1. YRu2B2(001) in #139: an ML model of the study of adsorption in HSE06+D4 (starting from r2SCAN's structures) hydrogen adsorption energy E_ads at the HSE06-D4 level -0.7 eV
2. La6PdAu(114) in #139: ML-RPBE ΔE_CO* (RPBE) -2.2 eV
3. Fe4CN3(01-18) in #166: ML-RPBE ΔE_OH* (RPBE) -0.1 eV
4. NdNpSn2(10-1) in #10: ML-r²SCAN Ead of H using r²SCAN -0.1 eV
5. Cs2InSb2(110) in #62: ML-RPBE energy of hydrogen adsorption with the revised Perdew–Burke–Ernzerhof (RPBE) functional 0.5 eV
6. Ag2TiF3(20-1) in #12: ML-r²SCAN *NH3 adsorption energy ΔE from r2SCAN -0.8 eV
7. La14ScMg(103) in #123: an ML model of the study of adsorption in HSE06+D4 (starting from r2SCAN's structures) adsorption energy E_ads of CO calculated using HSE06 with the D4 dispersion correction -3.1 eV
8. CaCu6In2 in P4/mmm, (001) surface: an ML model of the study of adsorption in HSE06+D4 (starting from r2SCAN's structures) adsorption energy E_ads of HCOO calculated using HSE06 with the D4 dispersion correction -3.1 eV
9. Cu3Si(110) in #225: an ML model of the study of adsorption in HSE06 (starting from r2SCAN+rVV10's structures) sulfur adsorption energy calculated with the HSE06 hybrid functional -1.1 eV
10. Ba2Si3O8 in C2/m, (31-1) surface: ML-r²SCAN *H2O adsorption energy ΔE from r2SCAN -0.9 eV
11. Cu11S9 in R3m, (0001) surface: an ML model of the study of adsorption in HSE06+D4 (starting from r2SCAN's structures) hydrogen adsorption energy E_ads at the HSE06-D4 level -0.1 eV
12. Rh6ZnGa(111) in #25: ML-RPBE ΔE_CO* (RPBE) -1.8 eV
13. Ti2Ir6B in Fm-3m, (111) surface: ML-RPBE ΔE_OH* (RPBE) -0.5 eV
14. Ta3Pd3WSe6S8(10-10) in #147: ML-BEEF-vdW, on RPBE's structures E_ads(C) from BEEF-vdW 3.5 eV
15. PdTe2(201) in #205: ML-r²SCAN Ead of H using r²SCAN 0.2 eV
16. Al2O3(0001) in #167: an ML model of the study of adsorption in HSE06+D4 (starting from r2SCAN's structures) chlorine adsorption energy E_ads at the HSE06-D4 level 0.5 eV
17. Ba2HfTe3(100) in #12: ML-RPBE energy of hydrogen adsorption with the revised Perdew–Burke–Ernzerhof (RPBE) functional -0.3 eV
18. Cs3Rh2F9(11-20) in #173: an ML model of the study of adsorption in HSE06+D4 (starting from r2SCAN's structures) adsorption energy E_ads of NH3 calculated using HSE06 with the D4 dispersion correction -1.6 eV
19. GeSiSe4 in I-4, (100) surface: an ML model of the study of adsorption in HSE06+D4 (starting from r2SCAN+rVV10's structures) adsorption energy E_ads of CO calculated using HSE06 with the D4 dispersion correction -0.4 eV
20. K2Pt2Sb in R-3m, (0001) surface: an ML model of the study of adsorption in HSE06 (starting from r2SCAN+rVV10's structures) oxygen adsorption energy calculated with the HSE06 hybrid functional 0.6 eV
21. Nb27S50(1-10) in #1: ML-r²SCAN Ead of F using r²SCAN -1.2 eV
22. SrCuAs(100) in #14: ML-r²SCAN Ead of H using r²SCAN 0.1 eV
23. MgPdBi2 in P3m1, (0001) surface: ML-r²SCAN Ead of H using r²SCAN 0.2 eV
24. HfCrGe(210) in #62: ML-RPBE ΔE_OH* (RPBE) -1.5 eV